Source of all values: a machine-learned model estimating the named method's output, not calculations or measurements. Some random noise has been added.

With exchange and correlation described by ML-predicted HSE06, the complex binding energy (sum of the two neutral formation energies minus that of the neutral pair) for a single Pt atom replacing In and interstitial Ni on neighbouring sites in In2O3 (Ia-3) is 0.8 eV.
For reference, the ML-predicted HSE06 incremental interstitial binding energy for a complex of one vacancy and four P on adjoining lattice sites in Ge (Fd-3m) after capturing Al at an interstitial site (remark: all defects neutral) is 4.3 eV.
The binding energy that ML-predicted HSE06 assigns to an extra O atom between lattice sites and a substitutional Ru atom on neighbouring sites in Si (remark: all defects neutral) is 0.3 eV.
With the ML-predicted HSE06 functional, the pair binding energy for a defect pair in zinc-blende ZnS with one Na atom in place of a host Zn atom next to an extra Ru atom between lattice sites (remark: all defects neutral) works out to 3.8 eV.
Applied to In occupying one Si site and the B_i defect on neighbouring sites in silicon, ML-predicted HSE06 gives the neutral-pair binding energy (positive when the pair is more stable than its separate neutral parts) as 1.8 eV.
ML-predicted HSE06 | a single S atom replacing Ge directly beside Br substituting for Si in SiGe, ordered as zinc blende (the real alloy is random) | defect binding energy (pair and separate parts all uncharged, positive means bound) | about 2.5 eV
Turning to one N atom in place of a host Ge atom at the interface of NbGe2 on Ge(110) (remark: an idealized interface), the ML-predicted r2SCAN dopant segregation energy amounts to -2.5 eV.
The ML-predicted HSE06 functional places the sequential binding energy (energy with which the preformed neutral cluster holds one further neutral interstitial) for an interstitial Na atom attached to a cluster of four As substituted next to a vacancy in silicon at 2.5 eV.
The ML-predicted r2SCAN value of the segregation energy (final minus initial energy as the dopant leaves the semiconductor interior for the best interface site) for the Te_Ge substitutional defect placed at the NiSi2-on-Ge(110) interface (remark: an idealized interface) is -1.6 eV.
The relaxed adhesion energy (work per area to split the interface, minimized over which surface keeps the impurity) that ML-predicted r2SCAN assigns to Cu(111) in contact with rock salt-type TiN(110) across an interface containing 7.9 atoms/nm² of S (remark: not checked against measurements) is about 1.3 J/m2.
Evaluating the binding energy (energy released when two neutral defects form a neutral pair) for Y2O3 containing Ag occupying one Y site and the Si-on-O substitution as nearest neighbours with ML-predicted HSE06 gives 3.8 eV.
